Estimated by a model fitted to DFT

We ran ML-r²SCAN+rVV10 on hexagonal titanium silicon carbide (0001) with a tetragonal manganese aluminum (001) overlayer and found that its W_sep is 4.45 J/m². When cubic scandium monosulfide (100) with an orthorhombic dicobalt silicide (001) overlayer is calculated with ML-r²SCAN+rVV10, the W_sep is 2.55 J/m².